At the ML-DFT (r2SCAN) level, a neutral Bi vacancy in BaPtBi2 [P4/nmm] (Bi-rich) shows an energy of formation of 0.8 eV.
According to ML-DFT (r2SCAN), Co5 Ga6(101) surface [No. 71] has a work function Φ of 4.5 eV.
According to ML-DFT (r2SCAN), the a-ZrO2–largely disordered La3Ti interface (remark: a learned potential made the glass; this method failed a lab check) has an effective workfunction Φ_eff of 3.5 eV.
According to ML-DFT (r2SCAN), Co2 Mg2 Sr1 [No. 123] has a bulk modulus B0 of 45 GPa.
According to ML-r2SCAN+rVV10, CH7N3O4S [P21/c] has an estimated bandgap energy of 6.0 eV.
According to ML-hybrid DFT (HSE06), Cs2LaAs4O12F [C2/m] has an estimated bandgap energy of 5.6 eV.
At the ML-hybrid DFT (HSE06) level, the (001) surface of TiO2 [C2/m] (from the bulk band edges) shows an ionization potential of 8.1 eV.
According to ML-DFT (r2SCAN), TiP2 (titanium diphosphide) [No. 140] has an ωp of 2.3 eV.